Estimates from a network trained on simulations for possibly hypothetical materials

Task: estimate the ML-r²SCAN+rVV10 with HSE06 band edges result for SrMg(100) (Pm-3m) on top of CaSb2O6(11-20) (P-31m) (remark: this method failed a lab check).
Answer: n-type Schottky barrier height 0.20 eV

Task: estimate the ML-r²SCAN+rVV10 with HSE06 band edges result for Ag2BaS2(0001) (P-3m1) with a NaCl(110) (Fm-3m) overlayer.
Answer: E_v(NaCl) - E_v(Ag2BaS2) -2.42 eV

Q: What does ML-r²SCAN give for NaBrO2 (sodium bromite) (Cmcm, no. 63)?
A: The predicted E_gap is 2.02 eV.

Task: estimate the ML-r²SCAN result for H-doped Cu at 500 K.
Answer: Gibbs free energy of grain boundary segregation -0.22 eV

Q: What does ML-HSE give for a (001)-oriented Al2TeO6 surface (Pnnm, no. 58) (from the bulk band edges)?
A: The ionization energy is 8.92 eV.

Task: estimate the ML-r²SCAN+D3 result for amorphous As25Ga6Se69 (remark: a learned potential made the glass).
Answer: formation energy per atom -0.07 eV/atom

Task: estimate the ML-GGA-PBEsol result for a (111)-oriented Ag2Si surface (I4/mcm, no. 140).
Answer: WF 4.51 eV

Q: What does ML-HSE06 + SOC give for AlAs0.5625P0.4375/MgS on InP(001) (remark: this method failed a lab check)?
A: The E_c(MgS) - E_c(AlAs0.5625P0.4375) is 0.59 eV.

Task: estimate the ML-r²SCAN result for ZnAlSbTe (Pca21).
Answer: bulk modulus B 51.4 GPa

Task: estimate the ML-r²SCAN result for Ir3Ni4Ag (I4/mmm, no. 139).
Answer: intraband plasma frequency 4.13 eV

Task: estimate the ML-HSE result for a (0001)-oriented Ca4Nb2O9 surface (P-3c1, no. 165) (from the bulk band edges).
Answer: ionization energy 4.56 eV

Q: What does ML-r²SCANh give for Tl2HgSiSe4 (I-42m, no. 121)?
A: The static dielectric constant κ is 26.9.

Q: What does ML-r²SCAN give for Y7Sc8Al6Cu3 (I-4m2, no. 119)?
A: The enthalpy of formation is -0.30 eV/atom.

Q: What does ML-r²SCAN give for Ce5AsS4 (Immm, no. 71)?
A: The modulus of rigidity (G) is 43.8 GPa.

Task: estimate the ML-r²SCAN+rVV10 result for a-(In2O3)0.328(SnO2)0.373(Ga2O3)0.164(SiO2)0.134 (remark: a learned potential made the glass).
Answer: material density 6.10 g/cm³

Q: What does ML-HSE06 on a learned potential's paths give for diffusion of interstitial Al in AlRhO4 (C2/m, no. 12) (ion charge: 3, path: the easiest)?
A: The migration energy is 0.97 eV.

Q: What does an ML model of the study of adsorption in HSE06+D4 (starting from r²SCAN's structures) give for the (103) surface of Ni4Zn3Sn (I4/mmm)?
A: The HSE06+D4 adsorption energy of oxygen is 0.23 eV.

Task: estimate the ML-r²SCAN result for Sb-doped Ti at 700 K.
Answer: Gibbs free energy of grain boundary segregation -0.31 eV

Task: estimate the ML-r²SCAN+rVV10 result for SrAg2ThCl8 (P-1).
Answer: m_h* 4.5 mₑ

Q: What does ML-r²SCAN give for Mn2AlC (R-3m)?
A: The bulk modulus B is 144 GPa.

Task: estimate the ML-r²SCAN, quasi-harmonic to first order result for KYP4O12 (potassium yttrium polyphosphate) (P21, no. 4).
Answer: r2SCAN-calculated average linear thermal expansivity at T = 300 K 10.1 ppm/°C

Task: estimate the ML-r²SCAN+rVV10 with HSE06 band edges result for F incorporated on the Te sublattice (F_Te) in cinnabar-type mercury telluride (in the growth that favours it most) (remark: further charges may be stable).
Answer: defect formation energy at mid-gap 0.99 eV

Task: estimate the ML-r²SCAN+rVV10 with HSE06 band edges result for P42/mnm V8N(100) on Fm-3m Li2O(111), fit 2 (remark: this method failed a lab check).
Answer: n-type Schottky barrier height 2.66 eV

Task: estimate the ML-r²SCAN result for a (110)-oriented AgMg2AlSe4 surface (I-42m, no. 121).
Answer: specific surface energy 0.51 J m⁻²